Machine-learning estimates, not calculations

{"compound": "monoclinic HfO2", "space_group": "No. 14", "system": "Li–Y complex (Li_{Hf}–Y_{Hf})", "method": "surrogate hybrid DFT (HSE06)", "binding energy ((Li_{Hf}-Y_{Hf})′′′′ from Li_{Hf}′′′ + Y_{Hf}′, > 0 is attractive) [eV]": -0.45}
{"compound": "ZrSiO4", "space_group": "I41/amd", "system": "Sc on Zr's site next to interstitial Cr", "method": "estimated hybrid DFT (HSE06)", "binding energy ((Sc_{Zr}-Cr_{i})^•• from Sc_{Zr}′ + Cr_{i}^•••, > 0 is attractive) [eV]": 1.65}
{"compound": "zinc-blende GaP", "space_group": "F-43m", "system": "vacancy of Ga next to interstitial Cr", "method": "estimated hybrid DFT (HSE06)", "binding energy ((V_{Ga}-Cr_{i})^× from V_{Ga}′ + Cr_{i}^•, > 0 is attractive) [eV]": 2.39}
{"compound": "α-quartz SiO2", "space_group": "No. 154", "system": "N–N complex (N_{i}–N_{i})", "method": "surrogate hybrid DFT (HSE06)", "remark": "shallow levels aren't counted", "(2-/0) transition level above the valence band [eV]": 5.56}
{"compound": "4H-SiC", "space_group": "P63mc", "system": "Sc on Si's site next to interstitial H", "method": "ML-estimated hybrid DFT (HSE06)", "binding energy ((Sc_{Si}-H_{i})^× from Sc_{Si}′ + H_{i}^•, > 0 is attractive) [eV]": 1.69}
{"compound": "In2O3", "space_group": "Ia-3", "system": "W migration by the interstitial mechanism, bixbyite, charge +4", "method": "ML-estimated DFT (r2SCAN)", "migration barrier [eV]": 1.75}
{"compound": "alpha-Al2O3", "space_group": "No. 167", "system": "Li–Zr complex (Li_{Al}–Zr_{Al})", "method": "estimated hybrid DFT (HSE06)", "remark": "shallow levels aren't counted", "acceptor ionization energy (-/0) [eV]": 1.09}
{"compound": "2H-WSe2", "space_group": "P63/mmc", "system": "Mg on W's site next to interstitial K", "method": "ML-hybrid DFT (HSE06)", "binding energy ((Mg_{W}-K_{i})′′ from Mg_{W}′′′ + K_{i}^•, > 0 is attractive) [eV]": 1.25}
{"compound": "BN", "space_group": "F-43m", "system": "Mg on B's site next to Nb on B's site", "method": "estimated hybrid DFT (HSE06)", "binding energy (E_F at the CBM, > 0 is attractive) [eV]": 0.04}
{"compound": "rhombohedral perovskite LaAlO3", "system": "F–Li complex (F_{O}–Li_{i})", "method": "ML-estimated hybrid DFT (HSE06)", "binding energy (E_F at the VBM, > 0 is attractive) [eV]": -0.07}
{"compound": "hexagonal La2O3", "system": "Cl–Hf complex (Cl_{O}–Hf_{La})", "method": "ML-predicted hybrid DFT (HSE06)", "remark": "shallow levels aren't counted", "(0/2+) transition level below the conduction band [eV]": 0.59}
{"compound": "cuprite Cu2O", "system": "La–Na complex (La_{Cu}–Na_{Cu})", "method": "surrogate hybrid DFT (HSE06)", "remark": "shallow levels aren't counted", "(0/+) donor level above the valence band [eV]": 1.56}
{"compound": "β-Ga2O3", "system": "migration of the C interstitial, 2- charge state", "method": "estimated DFT (r2SCAN)", "migration barrier [eV]": 1.48}
{"compound": "cubic BAs", "space_group": "F-43m", "system": "La on B's site next to S on As's site", "method": "estimated hybrid DFT (HSE06)", "binding energy ((La_{B}-S_{As})^• from La_{B}^× + S_{As}^•, > 0 is attractive) [eV]": 0.81}
{"compound": "anatase TiO2", "space_group": "I41/amd", "system": "Lu on Ti's site next to Mg on Ti's site", "method": "ML-hybrid DFT (HSE06)", "binding energy ((Lu_{Ti}-Mg_{Ti})^× from Lu_{Ti}^× + Mg_{Ti}^×, > 0 is attractive) [eV]": 0.52}
{"compound": "cubic Sc2O3", "space_group": "Ia-3", "system": "Hf on Sc's site next to interstitial H", "method": "ML-predicted hybrid DFT (HSE06)", "remark": "shallow levels aren't counted", "(0/2+) transition level above the valence band [eV]": 3.42}
{"compound": "MgO", "space_group": "Fm-3m", "system": "C on O's site next to F on O's site", "method": "ML-hybrid DFT (HSE06)", "remark": "shallow levels aren't counted", "(+/2+) double donor level below the conduction band [eV]": 4.65}
{"compound": "hexagonal GaN", "system": "C–Ca complex (C_{Ga}–Ca_{Ga})", "method": "ML-predicted hybrid DFT (HSE06)", "binding energy (E_F at midgap, > 0 is attractive) [eV]": 1.17}
{"compound": "zircon-type HfSiO4", "system": "Mg–vacancy complex (Mg_{Hf}–V_{Hf})", "method": "surrogate hybrid DFT (HSE06)", "binding energy (neutral defects, > 0 is attractive) [eV]": 1.44}
{"compound": "InGaZnO4", "space_group": "No. 10", "system": "Cd–vacancy complex (Cd_{Zn}–V_{O}), atomically ordered alloy", "method": "surrogate hybrid DFT (HSE06)", "binding energy ((Cd_{Zn}-V_{O})^× from Cd_{Zn}^× + V_{O}^×, > 0 is attractive) [eV]": 0.51}
{"compound": "molybdenite (MoS2)", "space_group": "No. 194", "system": "Lu–N complex (Lu_{Mo}–N_{S})", "method": "ML-hybrid DFT (HSE06)", "binding energy (E_F at the CBM, > 0 is attractive) [eV]": -0.16}
{"compound": "β-Si3N4", "space_group": "No. 176", "system": "Nb–Sn complex (Nb_{Si}–Sn_{Si})", "method": "ML-hybrid DFT (HSE06)", "binding energy ((Nb_{Si}-Sn_{Si})^× from Nb_{Si}^× + Sn_{Si}^×, > 0 is attractive) [eV]": 0.13}
{"compound": "ordered Hf0.5Zr0.5O2", "space_group": "No. 7", "system": "Re–Ta complex (Re_{Zr}–Ta_{Zr}), atomically ordered alloy", "method": "ML-predicted hybrid DFT (HSE06)", "binding energy ((Re_{Zr}-Ta_{Zr})^••• from Re_{Zr}^•• + Ta_{Zr}^•, > 0 is attractive) [eV]": -0.11}
{"compound": "zinc-blende CdTe", "system": "migration of the Ta interstitial, 3+ charge state", "method": "estimated DFT (r2SCAN)", "migration barrier [eV]": 1.23}